Crystal, Symmetry, Functional, Estimated electronic band gap [eV]
Co5Te4IrS4, "R-3m, #166", ML-HSE06 hybrid DFT, 0.00
Ba3CeSbS6, "Pmc2_1, #26", ML-HSE06 hybrid DFT, 1.95
C14H8O4, "P2_1/c, #14", ML-HSE06 hybrid DFT, 2.89
Y3SbO6, "R-3, #148", ML-HSEsol, 3.06
MnGa3Se4, "P3m1, #156", ML-HSE06 hybrid DFT, 1.21
Cs2Mg3SnP4, Ibam, ML-HSE06 hybrid DFT, 2.02
Ba3Sc2O5F2, "I4/mmm, #139", ML-HSE06 hybrid DFT, 5.33
C18H15CrNO3, "P-1, #2", ML-HSE06 hybrid DFT, 3.53